Rough figures, taken from calculations and perturbed at random

{"compound": "HfZrO4", "space_group": "Pc", "system": "N on O's site next to a vacancy of O, an ordered alloy", "method": "approximate DFT-HSE06", "remark": "a level of N_O–v_O may be missing", "(-/0) charge transition level above the VBM [eV]": 3.81}
{"compound": "alpha-aluminum oxide", "system": "Cl substitutional on O paired with a Cl substitutional on O", "method": "approximate DFT-HSE06", "remark": "at or just beyond a band edge in HSE06", "(-/0) charge transition level above the VBM [eV]": 7.71}